1. C [P63/mmc, #194], dilute solid solution of gallium: ML-r2SCAN+rVV10 E_sol relative to the pure solute element 6.9 eV